Calculated results with some random noise added

Within approximate HSE06, tin replacing a hafnium atom next to an oxygen atom at an interstitial site in monoclinic HfO2 (P21/c) is found to have a +2/+1 thermodynamic level (from VBM) of 1.11 eV.